Estimated by a model fitted to DFT

At the ML-predicted r2SCAN level, migration of interstitial manganese in HfZrO4 (space group Pc) (ordered ferroelectric, charge +2) shows an activation energy for migration of 2.42 eV.
According to surrogate r2SCAN, S_int with charge +2 in wurtzite AlN has a migration enthalpy of 1.69 eV.
At the ML-predicted r2SCAN level, interstitially diffusing Ti carrying total charge 0 in SiC (space group F-43m) (3C) shows a migration barrier of 2.07 eV.
At the ML-HSE06 level, mobile interstitial As with charge +3 in ZrO2 (monoclinic) shows a migration barrier of 3.02 eV.
According to estimated r2SCAN, interstitial H diffusion in NiSi (space group Pnma) (orthorhombic) has a diffusion barrier of 0.57 eV.
At the ML-HSE06 level, vacancy-assisted Hf on Ga sites (with V_Ga), q = -2 in GaSb (space group F-43m) (zinc-blende) shows an activation energy for migration of 1.99 eV.
At the ML-predicted r2SCAN level, vacancy-mediated carbon diffusion in Si2N2O (space group Cmc21) (orthorhombic, on N's site, paired with a vacancy of N, charge 0) shows a migration barrier of 4.58 eV.
At the estimated r2SCAN level, the Ta interstitial [+1] in Si3N4 (space group P63/m) (β-phase) shows an energy barrier for diffusion (excluding formation) of 0.96 eV.
According to ML-HSE06, interstitially diffusing Sn with charge 0 in YOF (rhombohedral) has a rate-limiting migration barrier of 1.61 eV.
At the estimated r2SCAN level, vacancy-mediated fluorine diffusion in Sc2O3 (space group Ia-3) (bixbyite, on O's site, paired with a vacancy of O, charge +1) shows a migration barrier of 2.24 eV.
According to ML-predicted r2SCAN, Sb_i in charge state 0 in ZnTe (space group F-43m) (zinc-blende) has a long-range migration barrier of 0.69 eV.
According to surrogate HSE06, S migration by the vacancy mechanism in BeO (space group P63mc) (wurtzite, on O's site, paired with a vacancy of O, charge +2) has a hopping barrier for long-range diffusion of 2.72 eV.
At the ML-HSE06 level, diffusing Br interstitials carrying total charge +1 in GeO2 (space group P42/mnm) (rutile) shows a migration energy of 0.63 eV.
At the surrogate r2SCAN level, the -1 state of interstitial F atoms in TiO2 (space group P42/mnm) (rutile) shows a migration barrier of 0.62 eV.
At the estimated HSE06 level, Hf in interstitial configuration in the +4 charge state in YF3 (space group Pnma) (orthorhombic) shows a migration barrier of 2.32 eV.
At the estimated HSE06 level, P atom at an interstitial site, q = 0 in Ge (space group Fd-3m) (diamond-cubic) shows a migration barrier of 0.47 eV.
According to surrogate r2SCAN, La_Ga bound to a nearest-neighbour Ga vacancy in charge state -3 in GaP (zinc-blende) has an activation energy for migration of 2.47 eV.
At the ML-estimated r2SCAN level, the -2 state of C(i) in CdTe (zinc-blende) shows a long-range migration barrier of 0.89 eV.
According to estimated r2SCAN, the +2 state of interstitially diffusing Cu in Al2O3 (space group C2/m) (θ-phase) has a migration energy of 0.32 eV.
According to surrogate r2SCAN, Mo substituting C and migrating via a C vacancy, q = +1 in C (diamond-cubic) has a diffusion barrier of 8.91 eV.
According to surrogate r2SCAN, vacancy-mediated Ca_N (V_N partner) in TaN (space group P-6m2) (WC-type) has a migration barrier of 4.45 eV.
According to ML-predicted HSE06, Mn substituting In and migrating via a In vacancy, q = -2 in bixbyite In2O3 has an activation energy for migration of 2.3 eV.
At the estimated HSE06 level, diffusing Be interstitials, q = +2 in ZrSiO4 (space group I41/amd) (zircon-type) shows a kinetic barrier to long-range diffusion of 0.39 eV.
At the surrogate HSE06 level, interstitial Ge atoms in the 0 charge state in fluorite CaF2 shows a migration barrier of 0.74 eV.
According to estimated r2SCAN, Mn_int(0) in Cu2O (space group Pn-3m) (cuprite) has an activation energy for migration of 0.52 eV.
According to ML-estimated r2SCAN, interstitial Te in charge state +2 in SnO2 (rutile) has a migration barrier of 0.98 eV.
According to ML-estimated r2SCAN, B atom at an interstitial site [-1] in rhombohedral LiTaO3 has a diffusion barrier of 1.33 eV.
At the estimated r2SCAN level, interstitial Ti diffusion in ZnS (space group F-43m) (zinc-blende, charge +4) shows a migration barrier of 1.83 eV.
At the surrogate r2SCAN level, the Ag interstitial carrying total charge +2 in MgO (space group Fm-3m) (rock-salt) shows an activation energy for migration of 0.82 eV.
According to surrogate r2SCAN, the Cd_B-V_B pair carrying total charge 0 in BAs (space group F-43m) (zinc-blende) has a long-range migration barrier of 3.69 eV.